Every entry in this file is a machine-learned estimate of what the listed functional would return, not a calculated or measured result. Some random noise has been added.

Result for a complex of one Zn atom in an interstitial position and an interstitial Fe atom at nearest-neighbour separation in zinc-blende GaAs, ML-predicted HSE06 level, neutral complex binding energy: about 1.49 eV.
Here the impurity-modified work of separation for Au(111) on B-ended ReB2(0001) (rhenium diboride structure) with 9.8 N atoms per square nanometre between them (remark: not checked against measurements) is given by ML-predicted r2SCAN as 0.0 J/m2.
At the ML-predicted r2SCAN level, the work of separation (relaxed separated slabs minus the joined interface, per unit area, with the impurity on its preferred side) for the interface between Mg(0001) and B-ended aluminium diboride-type MgB2(0001) containing an amount of Zr equivalent to 0.43 ML (remark: not checked against measurements) is 2.21 J/m².
Turning to the TiN(001)/RuSi(110) (caesium chloride structure) stack with 8.4 Cl atoms per square nanometre between the layers (remark: not checked against measurements), the ML-predicted r2SCAN film-substrate work of separation (including relaxation, with the impurity remaining on the surface where it is more stable) amounts to 0.74 J/m2.
